Neural-network predictions

We ran ML-DFT (r2SCAN) on a-Ge–Nb–Bi–O (25.4 at.% Ge, 4.9 at.% Nb, 2.6 at.% Bi and 67.1 at.% O) (remark: a learned potential made the glass) and found that its static dielectric constant is 8.0.